Surrogate-model predictions

Nb$_6$C$_5$(11-1)/CuAl$_2$(101) by ML-r²SCAN+rVV10 => work of separation 3.15 J/m²
Sr$_3$SnO(100)/Ni$_3$Ge(100) by ML-r²SCAN+rVV10 => work of separation 2.82 J/m²
R-3c Fe2O3(0001) on P63mc CdS(0001)A by ML-r²SCAN+rVV10 => work of separation 1.1 J/m²
LaRh(010)/TaB$_2$(10-11) by ML-r²SCAN+rVV10 => work of separation 2.43 J/m²